{"formula": "MgPd(110)/cubic ZnS(100) interface", "xc": "ML-r²SCAN+rVV10 with HSE06 band edges", "remark": "this method failed a lab check", "Schottky barrier Φ_n [eV]": 1.50}
{"formula": "Pmmn Cu3Ge(100) on R-3c InF3(10-14), fit 2", "xc": "ML-r²SCAN+rVV10 with HSE06 band edges", "remark": "this method failed a lab check", "Schottky barrier Φ_n [eV]": 1.51}